ML-DFT-r2SCAN predicts that Ba7Zn7SbP7F10 [P-4m2] has an isotopically pure average lattice thermal conductivity at 300 K (r2SCAN, BTE) of 2.91 W m-1 K-1.
ML-DFT-r2SCAN predicts that Gd3CuSnS7 [P6_3, no. 173] (at T = 300 K) has a κ_lat without phonon-isotope scattering of 1.26 W m-1 K-1.
ML-r2SCAN+rVV10 predicts that Ba3Ti4O9 [C2, no. 5] (at T = 300 K) has a κ_lat without phonon-isotope scattering of 4.0 W m-1 K-1.
ML-DFT-r2SCAN gives BaF3 [R-3c, no. 167] (at T = 300 K) a κ_lat without phonon-isotope scattering of 1.64 W m-1 K-1.
ML-r2SCAN+rVV10 gives HgGe2S2 [R-3m] (temperature: 300) an isotopically pure average lattice thermal conductivity at 300 K (r2SCAN, BTE) of 2.93 W m-1 K-1.
ML-DFT-r2SCAN predicts that C3H7Br2NO2Pb [P2_1/c, no. 14] (at T = 300 K) has a κ_lat without phonon-isotope scattering of 0.82 W m-1 K-1.
ML-DFT-r2SCAN gives sodium plumbite [P-3m1, no. 164] an isotopically pure average lattice thermal conductivity at 300 K (r2SCAN, BTE) of 2.60 W m-1 K-1.
ML-DFT-r2SCAN gives Np4UV24S31 [R-3] an isotopically pure average lattice thermal conductivity at 300 K (r2SCAN, BTE) of 3.4 W m-1 K-1.
ML-r2SCAN+rVV10 predicts that Ba4Ga2Se2S5 [P4/mbm, no. 127] (at T = 300 K) has a κ_lat without phonon-isotope scattering of 1.77 W m-1 K-1.
ML-DFT-r2SCAN gives LiYSiO4 [Pnma, no. 62] (at T = 300 K) a κ_lat without phonon-isotope scattering of 3.11 W m-1 K-1.
ML-r2SCAN+rVV10 predicts that UTl2Bi2Pb3S10 [Pnma, no. 62] (at T = 300 K) has a κ_lat without phonon-isotope scattering of 0.61 W m-1 K-1.
ML-DFT-r2SCAN gives Cu2GaAlTe2Se2 [C2] an isotopically pure average lattice thermal conductivity at 300 K (r2SCAN, BTE) of 7.4 W m-1 K-1.
ML-r2SCAN+rVV10 predicts that Na6In9As14I3 [P-43m, no. 215] (at T = 300 K) has a κ_lat without phonon-isotope scattering of 0.85 W m-1 K-1.
ML-r2SCAN+U predicts that Sr2Ti3O8 [C2/m, no. 12] (at T = 300 K) has a κ_lat without phonon-isotope scattering of 2.60 W m-1 K-1.
ML-DFT-r2SCAN gives MgTeO3 [P21] (at 300 K) a κ_lat without phonon-isotope scattering of 2.66 W m-1 K-1.
ML-r2SCAN+rVV10 predicts that ZnY2Te4 [Pnma, no. 62] (at T = 300 K) has a κ_lat without phonon-isotope scattering of 2.31 W m-1 K-1.
ML-r2SCAN+U gives Zn2Cd3O8 [C2/m] (at 300 K) a κ_lat without phonon-isotope scattering of 4.0 W m-1 K-1.
ML-DFT-r2SCAN gives Sr2Th3S8 [R-3m, no. 166] (at T = 300 K) a κ_lat without phonon-isotope scattering of 3.9 W m-1 K-1.
ML-r2SCAN+rVV10 gives PbSnS3 [Pnma, no. 62] (temperature: 300) an isotopically pure average lattice thermal conductivity at 300 K (r2SCAN, BTE) of 1.75 W m-1 K-1.
ML-DFT-r2SCAN predicts that Sr2Y4Lu2Te8Se3 [Pc, no. 7] has an isotopically pure average lattice thermal conductivity at 300 K (r2SCAN, BTE) of 1.26 W m-1 K-1.
ML-DFT-r2SCAN predicts that MgCd2Se2S [Cmc2_1, no. 36] has an isotopically pure average lattice thermal conductivity at 300 K (r2SCAN, BTE) of 4.6 W m-1 K-1.
ML-r2SCAN+rVV10 gives GeAsSbS3 [P1, no. 1] (at T = 300 K) a κ_lat without phonon-isotope scattering of 2.52 W m-1 K-1.
ML-DFT-r2SCAN predicts that Zr7MoO16 [P1, no. 1] has an isotopically pure average lattice thermal conductivity at 300 K (r2SCAN, BTE) of 8.4 W m-1 K-1.
ML-DFT-r2SCAN predicts that C14H20O4 [Pnma] (at 300 K) has a κ_lat without phonon-isotope scattering of 1.65 W m-1 K-1.
ML-DFT-r2SCAN gives Be2GeZrN4 [Pmn2_1, no. 31] (temperature: 300) an isotopically pure average lattice thermal conductivity at 300 K (r2SCAN, BTE) of 13.8 W m-1 K-1.
ML-r2SCAN+D4 predicts that zirconium diiodide [P6_3/mmc, no. 194] (temperature: 300) has an isotopically pure average lattice thermal conductivity at 300 K (r2SCAN, BTE) of 9.8 W m-1 K-1.
ML-r2SCAN+rVV10 predicts that SrGa5S7 [P2_1/m, no. 11] has an isotopically pure average lattice thermal conductivity at 300 K (r2SCAN, BTE) of 1.43 W m-1 K-1.
ML-DFT-r2SCAN predicts that BeGa2HfN4 [Pmn2_1, no. 31] (temperature: 300) has an isotopically pure average lattice thermal conductivity at 300 K (r2SCAN, BTE) of 27.3 W m-1 K-1.
ML-r2SCAN+rVV10 gives Ag3Ge5As6 [Aem2, no. 39] (at T = 300 K) a κ_lat without phonon-isotope scattering of 0.64 W m-1 K-1.
ML-DFT-r2SCAN predicts that Cs2Lu2ZrC2O10 [P-1, no. 2] (temperature: 300) has an isotopically pure average lattice thermal conductivity at 300 K (r2SCAN, BTE) of 1.21 W m-1 K-1.
ML-r2SCAN+rVV10 gives RbDyS2 [R-3m, no. 166] (at T = 300 K) a κ_lat without phonon-isotope scattering of 4.6 W m-1 K-1.
ML-DFT-r2SCAN predicts that Zn3Ga2S6 [P4/nmm, no. 129] has an isotopically pure average lattice thermal conductivity at 300 K (r2SCAN, BTE) of 7.7 W m-1 K-1.